1. SiO2/HfO2 (amorphous, oxide dipole layer with W/Ge = 50/50): ML-r²SCAN (remark: a learned potential made the glass; this method failed a lab check; the HfO2 is largely crystalline) threshold shift -0.188 V